A fitted model's guesses for materials that may not exist:

When tetragonal Mg2NpFeSb4O12 (I4_1/acd) (300 K) is calculated with ML-r2SCAN+U, the lattice thermal conductivity κ$_{l}$ in the absence of isotopic disorder is 2.65 W/m-K.